formula	method	remark	conduction band offset of the second layer with respect to the first layer [eV]
Mg₀.₅Zn₀.₅S/Ge₀.₅Si₀.₅ grown on InP(001)	ML-HSE06 + SOC	this method failed a lab check	-0.59
ZnSe/In0.3125Ga0.6875As on Al0.3125Ga0.6875As(001)	ML-HSE06 + SOC	this method failed a lab check	-0.42
Ga₀.₆₈₇₅In₀.₃₁₂₅As/Al₀.₈₇₅In₀.₁₂₅As grown on GaAs(001)	ML-HSE06 + SOC	this method failed a lab check	0.45
Al₀.₈₁₂₅Ga₀.₁₈₇₅As₀.₄₃₇₅Sb₀.₅₆₂₅/InP₀.₉₃₇₅As₀.₀₆₂₅ grown on GaP(001)	ML-HSE06 + SOC	this method failed a lab check	0.01
Ge₀.₉₀₆₂₅Si₀.₀₉₃₇₅/Ge₀.₀₃₁₂₅Si₀.₉₆₈₇₅ grown on GaAs(110)	ML-HSE06 + SOC	this method failed a lab check	-0.43
Ge₀.₇₅Si₀.₂₅/Zn₀.₅Cd₀.₅S₀.₉₃₇₅Se₀.₀₆₂₅ grown on Ge(001)	ML-HSE06 + SOC	this method failed a lab check	-0.27
Al₀.₂₅In₀.₇₅As/In₀.₃₁₂₅Al₀.₅Ga₀.₁₈₇₅Sb grown on InSb(001)	ML-HSE06 + SOC	this method failed a lab check	0.94
AlSb₀.₆₂₅As₀.₃₇₅/In₀.₉₃₇₅Ga₀.₀₆₂₅As₀.₈₁₂₅Sb₀.₁₈₇₅ grown on InP(110)	ML-HSE06 + SOC	this method failed a lab check	-0.85
Ga₀.₁₂₅In₀.₈₇₅P/In₀.₃₁₂₅Al₀.₆₈₇₅As₀.₁₂₅P₀.₈₇₅ grown on GaAs(110)	ML-HSE06 + SOC	this method failed a lab check	0.18
Cd₀.₉₃₇₅Zn₀.₀₆₂₅Se/Zn₀.₄₃₇₅Cd₀.₃₁₂₅Mg₀.₂₅S₀.₁₈₇₅Se₀.₈₁₂₅ grown on InP(001)	ML-HSE06 + SOC	this method failed a lab check	0.59
Cd₀.₆₈₇₅Zn₀.₃₁₂₅Se/AlSb₀.₃₇₅As₀.₆₂₅ grown on InP(001)	ML-HSE06 + SOC	this method failed a lab check	0.86
In0.3125Ga0.6875As0.3125Sb0.6875/Zn0.3125Cd0.6875Se0.875Te0.125 on Zn0.1875Mg0.8125S(110)	ML-HSE06 + SOC	this method failed a lab check	-0.14
In0.3125Ga0.6875P/AlAs0.625P0.375 on GaP0.9375Sb0.0625(001)	ML-HSE06 + SOC	this method failed a lab check	-0.46
Al₀.₅₆₂₅Ga₀.₄₃₇₅As₀.₄₃₇₅Sb₀.₅₆₂₅/AlAs grown on InP(110)	ML-HSE06 + SOC	this method failed a lab check	-0.24
GaP/In₀.₃₇₅Al₀.₄₃₇₅Ga₀.₁₈₇₅P grown on GaAs(001)	ML-HSE06 + SOC	this method failed a lab check	0.09
GaSb₀.₆₂₅As₀.₃₇₅/InP grown on In₀.₂₅Al₀.₇₅As(001)	ML-HSE06 + SOC	this method failed a lab check	-0.32